Predictions of a model fitted to DFT for materials that may not exist:

compound; symmetry; theory; result
Gd3RuO7; Cmcm; ML-HSE06, on the structure from r2SCAN; clamped-ion dielectric permittivity ε(∞) 5.2
BaY2ZnS5; I4/mcm; ML-HSE06; clamped-ion dielectric permittivity ε(∞) 6.0
MnZr7O16; P1; ML-HSE06; clamped-ion dielectric permittivity ε(∞) 5.0
BaTa5Te2NO18; Pmc21; ML-HSE06; clamped-ion dielectric permittivity ε(∞) 4.3
BaMg2Zr2O7; I4/mmm; ML-HSE06, on the structure from r2SCAN+U; clamped-ion dielectric permittivity ε(∞) 3.9
SnClF; Pna21; ML-r2SCAN; electronic part of the relative permittivity at the r²SCAN level 3.8
Lu2Pd2O7; Fd-3m; ML-HSE06; clamped-ion dielectric permittivity ε(∞) 6.7
RbNbO3; R-3; ML-r2SCAN; electronic part of the relative permittivity at the r²SCAN level 3.5
Li6Zr6HCl18; P1; ML-r2SCAN and HSE06; clamped-ion dielectric permittivity ε(∞) 3.9
ZnTi(TeO4)3; R3c; ML-HSE06; clamped-ion dielectric permittivity ε(∞) 3.9
Sr3SSe2; P-3m1; ML-r2SCAN and r2SCAN+rVV10; clamped-ion dielectric permittivity ε(∞) 4.6
HBr (hydrogen bromide); F-43m; ML-HSE06; clamped-ion dielectric permittivity ε(∞) 2.8
GeSe (germanium selenide); Pmn21; ML-r2SCAN; clamped-ion dielectric permittivity ε(∞) 15
BeGaSiP3; P2221; ML-r2SCAN+rVV10 and HSE06; clamped-ion dielectric permittivity ε(∞) 9
CuNbO3; P21/c; ML-HSE06; clamped-ion dielectric permittivity ε(∞) 6.8
RbCO; I4/mmm; ML-r2SCAN; clamped-ion dielectric permittivity ε(∞) 2.6
Rb3SbO4; I-42m; ML-r2SCAN; electronic part of the relative permittivity at the r²SCAN level 2.6
Be2GaVN4; I-42m; ML-HSE06; clamped-ion dielectric permittivity ε(∞) 6.2
Cr4Ga2Ni18O27; P21; ML-HSE06; clamped-ion dielectric permittivity ε(∞) 4.8
Mg3SnTe4; R-3m; ML-r2SCAN; electronic part of the relative permittivity at the r²SCAN level 11
RbGaSe2; P63/mmc; ML-r2SCAN; electronic part of the relative permittivity at the r²SCAN level 5.0
PbPd2S4; P21/m; ML-r2SCAN; clamped-ion dielectric permittivity ε(∞) 13
Zn4GeSe5; P3m1; ML-r2SCAN; electronic part of the relative permittivity at the r²SCAN level 7.8
NaTl2SbCl6; P21/c; ML-r2SCAN; electronic part of the relative permittivity at the r²SCAN level 3.8